Ca5Sb3 contact on 3C-SiC(110) / ML-r2SCAN with HSE06 band edges (remark: this method failed a lab check) / Schottky barrier height for electrons 0.59 eV
Cr on AlN(000-1) / ML-r2SCAN with HSE06 band edges (remark: this method failed a lab check) / Schottky barrier height for electrons 2.23 eV